Surrogate-model predictions

| formula | symmetry | case | theory | remark | result |
|---|---|---|---|---|---|
| HfZrO4 | Pc | P_Hf-Hf_i complex, an ordered alloy | ML-HSE06 | shallow levels aren't counted | +5/+3 charge-state transition energy above the VBM 3.14 eV |
| wurtzite GaN | - | Hf substituting for Ga directly beside C substituting for Ga | ML-HSE06 | shallow levels aren't counted | location of ε(+1/0) above the valence band edge 3.02 eV |